Machine-learning estimates, not calculations

Formula & Case & Functional & Remark & (-2/0) CTL below the CBM [eV] \\
\hline
m-HfO$_2$ & $\mathrm{La_{Hf}}$–$\mathrm{P_{O}}$ pair & estimated HSE & shallow levels aren't counted & 2.76 \\